Y2Si2O7(1 0 -1) surface [#14]; ML-r2SCAN meta-GGA; E_vac − E_VBM: 6.90 eV
PbF2(111)–RuAl(110) interface; ML-r2SCAN+rVV10 (remark: this method failed a lab check); interface separation energy: 0.87 J/m2
a-SiO2/a-HfO2 interface with Nb–Ti oxide interlayer (cation ratio 50:50); ML-r2SCAN meta-GGA (remark: a learned potential made the glass; this method failed a lab check; the HfO2 is largely crystalline); V_t shift: -0.164 V
stack of two CoCl3 monolayers; ML-r2SCAN+rVV10 (remark: this method failed a lab check); separation energy per unit area: 0.208 J/m2
GaAs/GaSbP (P fraction 0.1875) heterojunction on a (001) GaAs substrate; ML-HSE06+SOC (remark: this method failed a lab check); conduction band offset of GaSb0.8125P0.1875 with respect to GaAs: 0.23 eV
Na4ZnO3 [#9]; ML-r2SCAN meta-GGA; total (electronic + ionic) dielectric constant: 8.6
Na2SiSe3 [#14]; ML-r2SCAN meta-GGA; high-frequency dielectric constant ε_∞ (r2SCAN): 4.32
C10H16BrCuN4S2 [#15]; ML-r2SCAN+rVV10; m_e*: 4.6 m_0
Ba4Zr3S10(1 0 0) surface [#139]; ML-r2SCAN+rVV10; γ_surf: 0.68 J/m2
LiAcVN3 [#63]; ML-r2SCAN meta-GGA; m_e*: 0.52 m_0
Sc5Si3–Si(111) interface, with Be segregated at the interface; ML-r2SCAN with HSE06 band edges (remark: this method failed a lab check); Schottky barrier Φ_n: 0.25 eV
Sr2CdGeSe2S2 [#5], In_{Cd}, in the growth that favours it most; ML-r2SCAN with HSE06 band edges (remark: further charges may be stable); midgap formation energy: 0.55 eV
Sr2VO4 [Cmc21]; ML-HSE06 hybrid DFT; high-frequency dielectric constant: 3.91
TiW2O6 [#136]; ML-r2SCAN meta-GGA; enthalpy of formation: -2.43 eV atom⁻¹
Lu2Zn11H12O20 [#164]; ML-r2SCAN meta-GGA; high-frequency dielectric constant ε_∞ (r2SCAN): 3.48
BaTiO3/CaZr0.75Ti0.25O3 heterojunction on a (001) SrTiO3 substrate; an ML model of a dielectric-dependent hybrid+SOC (remark: this method failed a lab check); valence band offset of BaTiO3 with respect to CaZr0.75Ti0.25O3: 0.71 eV